Machine-learning estimates, not calculations

orthorhombic Ba₂ZnBi₂(010) covered by cubic Cs₂PbCl₆(110) / ML-estimated r²SCAN+rVV10 / work of separation (WoS): 1.02 J/m2
tetragonal BaO₂(110) covered by cubic NbO(100) / ML-estimated r²SCAN+rVV10 (remark: this method failed a lab check: work of separation) / work of separation (WoS): 4.27 J/m2
P63/mcm Hf5Si3(10-10) on Fd-3m NdMg2(111) / ML-estimated r²SCAN+rVV10 / work of separation (WoS): 2.66 J/m2
rhombohedral RbHoS₂(101̄4) covered by hexagonal NbSe₂(0001) / ML-estimated r²SCAN+rVV10 (remark: this method failed a lab check: work of separation) / work of separation (WoS): 0.37 J/m2
tetragonal Sr₃Ti₂O₇(001) covered by orthorhombic Sr₂Ta₂O₇(010) / ML-estimated r²SCAN+rVV10 / work of separation (WoS): 1.09 J/m2
Im-3m K(110) on Pnma SrZnO2(001) / ML-estimated r²SCAN+rVV10 (remark: this method failed a lab check: work of separation) / work of separation (WoS): 0.68 J/m2
cubic ZnSe(110) covered by tetragonal CuBSe₂(101) / ML-estimated r²SCAN+rVV10 / work of separation (WoS): 0.65 J/m2
hexagonal SrIn₂P₂(0001) covered by cubic Au(110) / ML-estimated r²SCAN+rVV10 (remark: this method failed a lab check: work of separation) / work of separation (WoS): 2.2 J/m2
P212121 KAs(001) on F-43m BP(100) / ML-estimated r²SCAN+rVV10 / work of separation (WoS): 0.95 J/m2
R-3m RbLaS2(10-11) on Pnma SnS(100) / ML-estimated r²SCAN+rVV10 / work of separation (WoS): 0.32 J/m2
tetragonal BaNb₄O₆(001) covered by monoclinic Ir₄Si₅(001) / ML-estimated r²SCAN+rVV10 / work of separation (WoS): 1.74 J/m2
tetragonal IrO₂(100) covered by tetragonal MoSi₂(110) / ML-estimated r²SCAN+rVV10 / work of separation (WoS): 3.22 J/m2
W(100) [Im3̄m] covered by orthorhombic Nb₂B₃(010) / ML-estimated r²SCAN+rVV10 / work of separation (WoS): 7.62 J/m2
rhombohedral MgTiO₃(011̄2) covered by orthorhombic LaBO₃(100) / ML-estimated r²SCAN+rVV10 / work of separation (WoS): 1.31 J/m2
cubic Al(111) covered by orthorhombic Pt₃Ge₂(100) / ML-estimated r²SCAN+rVV10 / work of separation (WoS): 3.56 J/m2
cubic Ag(100) covered by cubic Li(110) / ML-estimated r²SCAN+rVV10 / work of separation (WoS): 2.01 J/m2
Cu(111)–ZrSi(111) (FeB structure) interface / ML-estimated r²SCAN+rVV10 (remark: this method has passed no lab check, and failed one on pairs that react) / interfacial cleavage energy: 2.83 J/m2
tetragonal IrO₂(100) covered by hexagonal NbB₂(112̄0) / ML-estimated r²SCAN+rVV10 / work of separation (WoS): 3.59 J/m2
cubic YH₂(110) covered by cubic Cr(111) / ML-estimated r²SCAN+rVV10 / work of separation (WoS): 2.22 J/m2
orthorhombic La₃TaO₇(100) covered by orthorhombic ZrO₂(110) / ML-estimated r²SCAN+rVV10 / work of separation (WoS): 1.55 J/m2
orthorhombic CdP₂(100) covered by cubic PrMg(110) / ML-estimated r²SCAN+rVV10 (remark: this method failed a lab check: work of separation) / work of separation (WoS): 1.54 J/m2
orthorhombic ScGe(001) covered by trigonal Sb₂Te(0001) / ML-estimated r²SCAN+rVV10 / work of separation (WoS): 0.84 J/m2
hexagonal Tb(101̄1) covered by hexagonal Ho(101̄1) / ML-estimated r²SCAN+rVV10 / work of separation (WoS): 2.4 J/m2
Fm-3m Au(111) on F-43m ScPtSb(110) / ML-estimated r²SCAN+rVV10 (remark: this method failed a lab check: work of separation) / work of separation (WoS): 2.11 J/m2